These calculated values have been blurred a little, so none is exact.

If you need the electron SBH shift for Si0.5Ge0.5 contacted by amorphous Ti0.33(Si,Ge)0.67 (sample 3) with P in place of Ge at site 3 of plane 2 (neighboring atoms: 1 Ge, 3 Si), approximate r2SCAN (VASP, relaxed) gives -0.63 eV.
For the segregation energy from bulk Ge of N in place of Ge at the interface of GaAs on Ge(001) (0.78×10¹⁴ per cm²), approximate r2SCAN yields about -0.51 eV.
Here the highest saddle-point energy for solute jumps for diffusion of Se-site N via Se vacancies in bulk 2H-tungsten diselenide (q = +1) is given by approximate r2SCAN as about 3.63 eV.
For the 3D migration barrier of P diffusing interstitially in cadmium telluride (q = -1) (remark: In r2SCAN, at the highest saddle, a mostly filled level lies 0.28 eV above the host's conduction edge, so with that method's gap the defect may not hold this charge there), approximate HSE06 yields 0.1 eV.
For B for Si in plane 3 (site 1, with 4 Si as neighbours) at a contact of amorphous Co0.50Si0.50 on Si, sample 4, the bulk-to-site segregation energy at the approximate r2SCAN (VASP, relaxed) level of theory is -0.27 eV.
Here the valence-band offset (In0.5Al0.5P minus In0.5Ga0.5P) for the interface of In0.5Al0.5P grown on (001) In0.5Ga0.5P is given by approximate r2SCAN as about -0.1 eV.
Here the work of separation (WoS) for cubic Ar (111) on top of InSe (0001) [P63/mmc] is given by approximate r2SCAN+rVV10 as about 0.4 J m-2.
With approximate r2SCAN+rVV10 with HSE06 band edges, the valence-band offset (MoSe2 minus TiNBr) for the 2D heterostructure TiNBr/MoSe2 (remark: unreliable, as it has next to no gap; this method failed a lab check: barrier for holes) is about 1.8 eV.
System: Pnma YF3(010) on Fd-3m C(110); functional: approximate r2SCAN+rVV10 with HSE06 band edges; conduction-band offset (YF3 minus C): about 1.1 eV.
